Estimates, from a fitted model

ML-estimated band gap [eV]
YZn$_{3}$P$_{3}$: 0.81
Sc(TlSe)$_{3}$: 1.05
BeAg2SnS4: 2.29
CaMg$_{2}$P$_{2}$: 2.15
PrNO$_{3}$: 3.40
FeBr: 2.55
KTb(SeO$_{4}$)$_{2}$: 4.67
Zn$_{2}$As$_{0.05}$Sb$_{0.95}$N$_{3}$ (P6$_{3}$mc, #186): 1.74
P4/nbm K3LiGe3Se8: 2.22
Si$_{1.73}$Bi$_{4}$Ge$_{1.27}$O$_{12}$: 3.91
Li$_{2}$CdSi$_{0.3}$Sn$_{0.7}$S$_{4}$: 3.02
CaZn$_{3}$Fe$_{4}$O$_{12}$: 0.90
Cd$_{0.84}$Ni$_{0.16}$S: 2.01
Cs$_{6}$ErGa$_{3}$O$_{9}$: 4.28
Sc$_{0.9}$Yb$_{0.1}$SbH$_{4}$O$_{6}$: 4.55
ordered Al$_{0.5}$Ga$_{0.5}$Sb: 1.20